Predictions of a model fitted to DFT for known or invented materials (not first-principles results):

We ran ML-r2SCAN+rVV10 on Fm-3m ThO2(110) on Pm-3m BaZrO3(100) (remark: this method failed a lab check) and found that its work of separation is 2.01 J/m².
We ran ML-r2SCAN meta-GGA on Ag₂(O₂)F₃ in P1̄ and found that its plasma frequency is 0.90 eV.